Approximate values from a learned model for known or invented materials (not simulated directly)

| compound | symmetry | case | method | formation energy [eV] |
|---|---|---|---|---|
| NiP₃O₉ | No. 57 | neutral missing O atom (v_O), O-rich | ML-r2SCAN+U | 1.6 |
| ScIn3 | Pm-3m | neutral Sc vacancy, Sc-rich | ML-r²SCAN | 1.4 |
| CaB₂C₂ | No. 64 | neutral missing B atom (v_B), B-rich | ML-r²SCAN | 4.6 |
| TiScZnC | P63mc | neutral C vacancy, C-rich | ML-r²SCAN | 2.5 |